Surrogate-model predictions

Q: What does ML-r2SCAN give for Ni interstitial in the +2 charge state in zinc-blende ZnSe?
A: The rate-limiting migration barrier is 0.54 eV.

Q: What does ML-estimated HSE06 give for P replacing an O atom beside Mg replacing a Hf atom in monoclinic HfO2 (remark: shallow levels aren't counted)?
A: The transition level above valence band (-1/-3) is 3.24 eV.